Calculated results with some random noise added

1. zinc-blende SiGe [F-43m], complex of boron at a silicon site and carbon in place of one silicon atom, an ordered alloy: approximate HSE06 (remark: B_Si–C_Si(-1) can rearrange into a lower defect; B_Si(-1) can rearrange into a lower defect; C_Si(0) can rearrange into a lower defect) energy released by the reaction B_Si(-1) + C_Si(0) → B_Si–C_Si(-1) -0.14 eV